All values below are estimates from a machine-learned model of what the named method would give, not calculations or measurements. Some random noise has been added.

At the ML-predicted HSE06 level, the binding energy (neutral pair relative to its separate neutral parts, positive if bound) for the Al-on-Te substitution paired with a vacancy left by a missing Te atom at nearest-neighbour distance in monolayer MoTe2 is 0.75 eV.
This section concerns substitutional Se on the S site paired with a single B interstitial at nearest-neighbour distance in zinc-blende ZnS, whose binding energy (drop in energy from two distant neutral defects to one neutral pair) in ML-predicted HSE06 is 0.9 eV.
We report the ML-predicted HSE06 pair binding energy (neutral charge states, negative if unbound) for the nearest-neighbour pair of one Ta atom in place of a host In atom and Sb substituting for O in bixbyite In2O3 as about -0.10 eV.
Density functional theory with ML-predicted HSE06 puts the pairing energy (isolated neutral defects minus neutral pair, positive if bound) for a complex of P occupying one O site and the Zr_i defect at nearest-neighbour separation in bixbyite Sc2O3 at about 4.92 eV.
